Estimated by a model fitted to DFT

With ML-r2SCAN+rVV10, we obtain for the AlInP₂(112) (P-4m2) [zincblende (110)]/GaAs(110) (F-43m) interface a work of separation per unit area of 1.85 J/m^2.
With ML-r2SCAN+rVV10, we obtain for Fm-3m Pb(100) on I4/mcm W2B(211) a work of separation per unit area of 2.14 J/m^2.
Calculations on the ZrAl₃(001) (I4/mmm)/NiSb(10-11) (P6₃/mmc) interface with ML-r2SCAN+rVV10 yield a work of separation per unit area of 3.35 J/m^2.
Calculations on Fd-3m LaPt2(110) on Fm-3m Pt(111) with ML-r2SCAN+rVV10 yield a work of separation per unit area of 3.73 J/m^2.
With ML-r2SCAN+rVV10, we obtain for the Pt₂Ge₃(100) (Pnma)/Y₂C(10-14) (R-3m) interface a work of separation per unit area of 2.92 J/m^2.
With ML-r2SCAN+rVV10, we obtain for the IrO₂(100) (P4₂/mnm)/VIr₃(110) (Pm-3m) interface a work of separation per unit area of 3.87 J/m^2.
With ML-r2SCAN+rVV10, we obtain for the Fe(110) (Im-3m)/Ba₃SnO(110) (Pm-3m) interface a work of separation per unit area of 1.11 J/m^2.
With ML-r2SCAN+rVV10, we obtain for the Ge(100) (Fd-3m)/AuBr(001) (P4₂/ncm) interface a work of separation per unit area of 0.32 J/m^2.
Calculations on P21/m Ta2Se3(10-1) on P-6m2 WC(10-10) with ML-r2SCAN+rVV10 yield a work of separation per unit area of 0.61 J/m^2.
With ML-r2SCAN+rVV10, we obtain for P63/mmc MoSe2(0001) on P-3m1 Ba3MgNb2O9(10-12) a work of separation per unit area of 0.39 J/m^2.
Calculations on the KI(100) (Fm-3m)/CuI(10-10) (P6₃mc) interface with ML-r2SCAN+rVV10 yield a work of separation per unit area of 0.21 J/m^2.
Calculations on Fd-3m TiW(111) [bcc (111)] on Fm-3m CaF2(111) with ML-r2SCAN+rVV10 (remark: this method failed a lab check: work of separation) yield a work of separation per unit area of 1.16 J/m^2.
With ML-r2SCAN+rVV10, we obtain for the Nb(110) (Im-3m)/NdSb(100) (Fm-3m) interface a work of separation per unit area of 2.17 J/m^2.
With ML-r2SCAN+rVV10, we obtain for the VN(100) (Fm-3m)/MoSe₂(0001) (P6₃/mmc) interface (remark: this method failed a lab check: work of separation) a work of separation per unit area of 0.64 J/m^2.
With ML-r2SCAN+rVV10, we obtain for P4/mbm Ta3B2(100) on Cmcm TiSi2(001) a work of separation per unit area of 3.68 J/m^2.
Calculations on I-42d CuAlS2(110) on R-3m NaInS2(10-14) with ML-r2SCAN+rVV10 yield a work of separation per unit area of 0.67 J/m^2.